crystal	symmetry	theory	result
Zn6SnTe2	I4mm	ML-r²SCAN	absorptive part of the interband relative permittivity at 0.75 eV 31.3
ZnAl₂SnO₆	Cmc2₁, orthorhombic	ML-r2SCAN+rVV10 shifted to the HSE06 gap	birefringence at 589 nm 0.044
Pd₉Ga₂Sc	P4/mmm, tetragonal	ML-r²SCAN	C_abs/V of a small sphere in water (400–700 nm) 11.8 μm²/μm³
Ba₂Ag(PO₄)₂	C2/m, monoclinic	ML-r²SCAN	polaron binding energy Ep (holes) 237 meV
SrSn₂Cl₆·5H₂O	C2/c, monoclinic	ML-r2SCAN+rVV10	predicted slope of Eg versus the natural logarithm of volume 1.20 eV
YLiTeSe	P2₁, monoclinic	ML-r2SCAN+SOC	valence-band spin-splitting constant 0.1356 eV Å
K₂TaHSO₇	P1, triclinic	ML-r²SCAN	predicted hydrostatic deformation potential of the lowest direct gap (dE/d ln V) -0.86 eV
YNa4P2	C2/c	ML-r²SCAN	absorptive part of the interband relative permittivity at 0.5 eV 5.9